To the reader: each result here is what a machine-learned model estimates the named functional would give, not a calculation or measurement. Some random noise has been added.

System: SrSi (relaxed from COD 1538529) on Si(110) with a single zinc interstitial at the interface (remark: an idealized interface); functional: ML-predicted r2SCAN; solute segregation energy (energy with the dopant at its preferred interface site less that with it in the semiconductor): about -1.99 eV.
[ML-predicted HSE06] The binding energy (positive if they attract) (between neutral defects) for Ga substituting for Al paired with an interstitial Li atom in rhombohedral LaAlO3 (R-3c) is 0.65 eV.
The ML-predicted HSE06 result for the association energy (neutral defects, energy cost of separating the pair) of a Be_Ti-Zr_Ti pair in anatase titanium dioxide is about 0.3 eV.
Here the binding energy (positive if they attract) (between neutral defects) for the F–Na complex (F(Si)–Na(Si)) in diamond cubic silicon (Fd-3m) is given by ML-predicted HSE06 as about 3.60 eV.
In ML-predicted HSE06, the Eb (neutral pair from neutral constituents, > 0 is attractive) associated with the Re–Ta complex (Re_Si–Ta_Si) in zinc-blende Si0.5Ge0.5 (F-43m, #216, ordered alloy) is 2.00 eV.
Note that the ML-predicted r2SCAN work of separation (relaxed, with the impurity staying on whichever surface gives the lower energy) for Pb(001) on lithium niobate-structured LiNbO3(11-20) with an amount of oxygen equivalent to 3/4 ML between them (remark: not checked against measurements) is about 0.9 J/m^2.
System: the Pt_i defect at the interface of Si(100) with an overlayer of HfGe2 (remark: an idealized interface); functional: ML-predicted r2SCAN; segregation energy (dopant energy at the best interface site minus that inside the semiconductor): about -2.1 eV.
The value we adopt for the ML-predicted r2SCAN dopant segregation energy (best interface site relative to the semiconductor interior, negative if the interface is preferred) of the Ti3Ir/Si(110) heterointerface hosting substitutional magnesium on the Si site (remark: an idealized interface) is -2.6 eV.
Going by ML-predicted HSE06, the pairing energy for neutral pair from neutral constituents (positive = bound) for the C_O–Sc_Al center in alpha-Al₂O₃ (R-3c) should be 0.0 eV.
At the ML-predicted HSE06 level, the E_bind (neutral defects, positive = bound) for a copper-on-boron substitution neighboring a sulfur-on-nitrogen substitution in hexagonal boron nitride is about 5.81 eV.
